Estimates, from a fitted model

# ML-estimated band gap [electron volts]
HgYRbSe3: 2.4
Zr3GaNaSe8: 1.5
SnInPSe: 0.65
Zn0.98Bi0.02O: 3.2
Cu2.05Zn0.049Mn0.931Sn0.99Se4: 1.2
V1.57Ta0.43O3: 0.57
Na0.2Tl0.8InTe2: 0.9
K2.9Rb0.1Cr2P3S12: 1.5
Zn1.8Sr0.2CoB2O6: 3.5
Bi3BSeO9: 3.1
CoO0.9F0.1: 3.0
NaO4PPb: 4.4
O24Re2Sr8W3: 2.7
Sn0.95Ge0.05O: 1.5
IrTm3N7: 1.5
GaP0.9934N0.0066: 2.2
Cu2MgGeSe2S2: 2.1
Te0.65Se0.35: 0.76
HfSm2Se5: 0.8
V2CaSb2O9: 2.4
Bi3IO4: 2.3
LaNi0.75Zn0.25O3 [R-3c]: 0.9
Ca2BrN: 3.0
IrAgO2: 1.7
Cu0.49Ag0.01GePb1.75S4: 1.5
TeHgGeS4: 2.2
Si2Ag3Bi3Se10: 1.2
Sr1.95Ca0.05NiWO6: 3.2
SrCa2WO6: 3.6
Pt3Sn4BaO12: 1.7
CdSi2Se4: 2.5
AuCd0.96Zn0.04InSe3: 1.3